Output of a DFT surrogate for possibly hypothetical materials

Task: estimate the ML-r²SCAN+rVV10 result for amorphous Ir74Y26 oxide (remark: a learned potential made the glass).
Answer: ΔE_form -1.99 eV atom⁻¹

Q: What does ML-r²SCAN+rVV10 give for Hf0.79La0.21O1.4N0.33 glass (remark: a learned potential made the glass)?
A: The ΔE_form is -3.34 eV atom⁻¹.

Task: estimate the ML-r²SCAN+rVV10 result for Si0.69B0.23Al0.08O1.34N0.34 glass (remark: a learned potential made the glass).
Answer: ΔE_form -2.44 eV atom⁻¹

Task: estimate the ML-r²SCAN+rVV10 result for B72Fe26H2 glass (2.014 g/cm3) (remark: a learned potential made the glass).
Answer: ΔE_form 0.20 eV atom⁻¹

Task: estimate the ML-r²SCAN result for Al83Si17 glass (remark: a learned potential made the glass).
Answer: ΔE_form 0.04 eV atom⁻¹

Task: estimate the ML-r²SCAN+rVV10 result for Si0.82Ti0.18O1.31N0.46 glass (remark: a learned potential made the glass).
Answer: ΔE_form -2.44 eV atom⁻¹

Q: What does ML-r²SCAN+rVV10 give for amorphous Sb36In7Si57 (remark: a learned potential made the glass)?
A: The ΔE_form is 0.18 eV atom⁻¹.

Q: What does ML-r²SCAN+rVV10 give for SnO2-Ga2O3-SiO2 glass (molar ratio 73.2:9.3:17.5) (remark: a learned potential made the glass)?
A: The ΔE_form is -1.94 eV atom⁻¹.

Task: estimate the ML-r²SCAN+rVV10 result for SiO2-La2O3 glass (molar ratio 70.1:29.9) (remark: a learned potential made the glass).
Answer: ΔE_form -3.40 eV atom⁻¹

Q: What does ML-r²SCAN+rVV10 give for HfO2-P2O5 glass (molar ratio 96.4:3.6) (remark: a learned potential made the glass)?
A: The ΔE_form is -3.65 eV atom⁻¹.

Task: estimate the ML-r²SCAN+rVV10 result for Se66S18Sr16 glass (remark: a learned potential made the glass).
Answer: ΔE_form -0.39 eV atom⁻¹

Q: What does ML-r²SCAN+rVV10 give for Si0.79P0.21O0.57N1.02 glass (remark: a learned potential made the glass)?
A: The ΔE_form is -1.55 eV atom⁻¹.

Task: estimate the ML-r²SCAN+rVV10 result for N55Sr45 glass (2.413 g/cm3) (remark: a learned potential made the glass).
Answer: ΔE_form -0.87 eV atom⁻¹

Task: estimate the ML-r²SCAN result for Ni54Si23Hf23 glass (remark: a learned potential made the glass).
Answer: ΔE_form -0.54 eV atom⁻¹

Task: estimate the ML-r²SCAN+rVV10 result for C46N25Si29 glass (2.683 g/cm3) (remark: a learned potential made the glass).
Answer: ΔE_form -0.11 eV atom⁻¹

Q: What does ML-r²SCAN give for Pt75P22Ta3 glass (remark: a learned potential made the glass)?
A: The ΔE_form is -0.33 eV atom⁻¹.

Q: What does ML-r²SCAN+rVV10 give for amorphous Ge28As12Se60 (remark: a learned potential made the glass)?
A: The ΔE_form is -0.15 eV atom⁻¹.

Q: What does ML-r²SCAN give for Fe75Cu18Nb7 glass (remark: a learned potential made the glass)?
A: The ΔE_form is 0.17 eV atom⁻¹.

Q: What does ML-r²SCAN+rVV10 give for Ge44Se41Te15 glass (remark: a learned potential made the glass)?
A: The ΔE_form is -0.09 eV atom⁻¹.

Q: What does ML-r²SCAN+rVV10 give for amorphous Al40Mg39N21 oxide (remark: a learned potential made the glass)?
A: The ΔE_form is -2.79 eV atom⁻¹.

Q: What does ML-r²SCAN+rVV10 give for GeO2-SnO2-In2O3 glass (molar ratio 75.3:21.6:3.1) (remark: a learned potential made the glass)?
A: The ΔE_form is -1.68 eV atom⁻¹.

Q: What does ML-r²SCAN+rVV10 give for B0.67Y0.33O1.29N0.14 glass (remark: a learned potential made the glass)?
A: The ΔE_form is -2.84 eV atom⁻¹.

Q: What does ML-r²SCAN+rVV10 give for Si0.65Bi0.18Mg0.17O1.61N0.08 glass (remark: a learned potential made the glass)?
A: The ΔE_form is -2.62 eV atom⁻¹.

Task: estimate the ML-r²SCAN+rVV10 result for Si0.51B0.29Ba0.2O0.63N0.68 glass (remark: a learned potential made the glass).
Answer: ΔE_form -1.96 eV atom⁻¹